Estimates from a network trained on simulations for real and hypothetical materials (not simulated directly)

ML-r2SCAN run on La2 O4 Zn1 in Cmce finished: ωLO,max = 651 cm⁻¹
ML-r2SCAN+rVV10 run on AsTe2 in Pnnm finished: mean atomic volume = 30.5 Å3/atom
ML-r2SCAN with spin–orbit coupling run on K5 Nb1 O5 in C2/c finished: energy separation of the spin-split conduction bands = 0.0 meV
ML-r2SCAN run on Mn1 Ni4 Si1 in C2/m finished: cohesive energy Ec = 4.73 eV/atom
ML-r2SCAN+rVV10 run on tetragonal SnO2(110)/cubic BaSnO3(110) junction finished: shortest distance across the interface = 2.01 Å
ML-r2SCAN run on Hf2 Mo1 Pt1 in Fm-3m finished: light transmittance τv of a 10 nm layer = 20.0 %
ML-r2SCAN run on Rb2MgOs2O7 in I4/mmm finished: energy offset of the next same-spin conduction band = 0.02 eV
ML-r2SCAN+rVV10 run on orthorhombic SnS(100)/loellingite FeAs2(010) junction finished: interfacial dipole energy = -0.66 eV